ML-r2SCAN+U predicts that Ni₃₇Ir₂O₄₀ (#2) (remark: without LO-TO splitting) has a highest phonon wavenumber at q = 0 (without LO–TO splitting) of 589 cm-1. ML-r²SCAN gives SrTb₂O₄ (#62) (remark: without LO-TO splitting) a highest phonon wavenumber at q = 0 (without LO–TO splitting) of 619 cm-1.